| Compound | Method | d_min (film–substrate) [angstrom] |
|---|---|---|
| P63/mcm Zr5Al3C(10-10) on P-3m1 Ta2C(01-11) | ML-r²SCAN+rVV10 | 2.06 |
| hexagonal Nb4AlC3(0001) with a hexagonal palladium silicide (10-10) overlayer | ML-r²SCAN+rVV10 | 2.56 |
| P42/mnm SnO2(110) on Fm-3m Rb2Te(111) | ML-r²SCAN+rVV10 | 2.67 |
| chalcopyrite CaGeN2(001) with a tetragonal PdHg(101) overlayer, lattice match 2 | ML-r²SCAN+rVV10 | 2.11 |
| cubic titanium nitride (100) with a tetragonal manganese dioxide (100) overlayer | ML-r²SCAN+rVV10 | 1.85 |
| Im-3m Cr(110) on P-1 In4Sn3O12(001) | ML-r²SCAN+rVV10 | 1.94 |
| cubic indium phosphide (111)A with a rhombohedral KSmS2(0001) overlayer, lattice match 3 | ML-r²SCAN+rVV10 | 2.94 |
| zircon-type NbBO4(110) with a tetragonal tantalum tetratelluride (110) overlayer | ML-r²SCAN+rVV10 | 2.79 |
| orthorhombic germanium monosulfide (001) with a hexagonal titanium(10-11) overlayer, lattice match 3 | ML-r²SCAN+rVV10 | 2.35 |
| R-3m CuCrO2(1-102) on F-43m ZnTe(110) | ML-r²SCAN+rVV10 | 2.09 |
| X1-La2SiO5(010) with a cubic iron rhodium (100) overlayer | ML-r²SCAN+rVV10 | 2.00 |
| cubic titanium carbide (100) with a L12 NbIr3(110) overlayer | ML-r²SCAN+rVV10 | 2.02 |
| c-BN(111)B with a cubic Ca3BiN(100) overlayer | ML-r²SCAN+rVV10 | 1.42 |
| F-43m ZnS(111)A on P-3m1 MgBe2N2(0001) | ML-r²SCAN+rVV10 | 2.14 |
| Fd-3m Gd2Ti2O7(100) on R-3c CaCO3(10-14) | ML-r²SCAN+rVV10 | 2.08 |
| Cmcm CrB(010) on Fddd Ag2SO4(011) | ML-r²SCAN+rVV10 | 1.93 |